Machine-learning estimates, not calculations

According to surrogate r2SCAN+rVV10, Cu3Au-type HfIr<sub>3</sub>(100) grown on face-centered cubic Al(100) has a work of separation of 6.87 J m-2.

At the surrogate r2SCAN+rVV10 level, half-Heusler ThNiSn(110) grown on cubic Ag<sub>2</sub>MoO<sub>4</sub>(110) shows a work of separation of 2.36 J m-2.

According to surrogate r2SCAN+rVV10, P63/mmc BN(0001) on I41/a BaAu2O4(110) has a work of separation of 0.61 J m-2.

According to surrogate r2SCAN+rVV10, cubic TaC(100) grown on cubic LaPb<sub>3</sub>(110) has a work of separation of 1.33 J m-2.

At the surrogate r2SCAN+rVV10 level, cubic TaIr<sub>3</sub>(110) grown on tetragonal Nb<sub>3</sub>B<sub>2</sub>(110) shows a work of separation of 5.41 J m-2.

According to surrogate r2SCAN+rVV10, hexagonal GaN(10-10) grown on orthorhombic KAuO<sub>2</sub>(011) has a work of separation of 1.18 J m-2.

At the surrogate r2SCAN+rVV10 level, rhombohedral Bi<sub>2</sub>Te<sub>3</sub>(0001) grown on orthorhombic K<sub>2</sub>SO<sub>4</sub>(100) shows a work of separation of 0.16 J m-2.

According to surrogate r2SCAN+rVV10, I-42d CdSiAs2(101) on I-42d ZnGeAs2(101) has a work of separation of 1.02 J m-2.

At the surrogate r2SCAN+rVV10 level, tetragonal CoPt(101) grown on orthorhombic FeAl<sub>6</sub>(111) shows a work of separation of 3.85 J m-2.

At the surrogate r2SCAN+rVV10 level, the AgMg(110)/B-type pentoxide-structured Ta<sub>2</sub>O<sub>5</sub>(110) interface (remark: this method failed a lab check: a work of adhesion's change between two substrates) shows a work of separation of 1.32 J m-2.

At the surrogate r2SCAN+rVV10 level, NaCl-type HgPo(110) grown on A15 Cr<sub>3</sub>Si(110) shows a work of separation of 3.29 J m-2.

According to surrogate r2SCAN+rVV10, Im-3m Nb(110) on I-42d CuBSe2(110) (remark: this method failed a lab check: work of separation) has a work of separation of 2.43 J m-2.

At the surrogate r2SCAN+rVV10 level, tetragonal Ti<sub>5</sub>Si<sub>4</sub>(101) grown on tetragonal Mn<sub>2</sub>Au(001) shows a work of separation of 3.33 J m-2.

At the surrogate r2SCAN+rVV10 level, Pm-3m HoTl(100) on P63/mmc Re(10-11) shows a work of separation of 3.83 J m-2.

According to surrogate r2SCAN+rVV10, half-Heusler TaRuSb(110) grown on cubic CsBr(110) has a work of separation of 0.82 J m-2.

According to surrogate r2SCAN+rVV10, face-centered cubic Au(110) grown on tetragonal CsAuCl<sub>3</sub>(112) (remark: this method failed a lab check: work of separation) has a work of separation of 0.68 J m-2.

At the surrogate r2SCAN+rVV10 level, Pm-3m NdHg(110) on Pnnm PtGe2(010) shows a work of separation of 2.09 J m-2.

At the surrogate r2SCAN+rVV10 level, rock-salt NbN(100) grown on cubic CuCl(110) (remark: this method failed a lab check: work of separation) shows a work of separation of 1.01 J m-2.

At the surrogate r2SCAN+rVV10 level, P-3m1 TiSe2(0001) on P63/mmc Zr(0001) shows a work of separation of 2.51 J m-2.

At the surrogate r2SCAN+rVV10 level, cubic LaPb<sub>3</sub>(111) grown on cubic ScAl<sub>3</sub>(111) shows a work of separation of 1.6 J m-2.

According to surrogate r2SCAN+rVV10, hexagonal Ti<sub>2</sub>GaC(0001) grown on orthorhombic CaZrO<sub>3</sub>(100) (remark: this method failed a lab check: work of separation) has a work of separation of 2.56 J m-2.

At the surrogate r2SCAN+rVV10 level, face-centered cubic Pt(100) grown on tetragonal FeGa<sub>3</sub>(001) (remark: this method failed a lab check: work of separation) shows a work of separation of 4.23 J m-2.

At the surrogate r2SCAN+rVV10 level, orthorhombic Ni<sub>2</sub>Si(001) grown on hexagonal SrAg<sub>5</sub>(10-10) shows a work of separation of 2.26 J m-2.

According to surrogate r2SCAN+rVV10, Fm-3m Al(111) on Im-3m V(110) has a work of separation of 4.2 J m-2.

According to surrogate r2SCAN+rVV10, A15 Nb<sub>3</sub>Au(100) grown on trigonal TiSe<sub>2</sub>(0001) has a work of separation of 1.95 J m-2.

At the surrogate r2SCAN+rVV10 level, cubic LaPb<sub>3</sub>(100) grown on antifluorite Ir<sub>2</sub>P(100) shows a work of separation of 3.16 J m-2.

According to surrogate r2SCAN+rVV10, cubic GaAs(111)B grown on cubic Na<sub>2</sub>S(111) has a work of separation of 0.82 J m-2.

According to surrogate r2SCAN+rVV10, P6/mmm NbAu2(10-11) on P63/mmc Ta2GaC(0001) has a work of separation of 4.65 J m-2.

According to surrogate r2SCAN+rVV10, cubic AgBr(100) grown on cubic SrF<sub>2</sub>(111) has a work of separation of 0.34 J m-2.

At the surrogate r2SCAN+rVV10 level, cubic ZrB<sub>12</sub>(100) grown on tetragonal BaO<sub>2</sub>(001) (remark: this method failed a lab check: work of separation) shows a work of separation of 4.26 J m-2.

According to surrogate r2SCAN+rVV10, Os(0001) on ScN(001) (rock salt structure) (remark: this method failed its lab check) has a work of separation of 2.22 J m-2.

According to surrogate r2SCAN+rVV10, rock-salt NbN(100) grown on tetragonal MnO<sub>2</sub>(100) (remark: this method failed a lab check: work of separation) has a work of separation of 2.47 J m-2.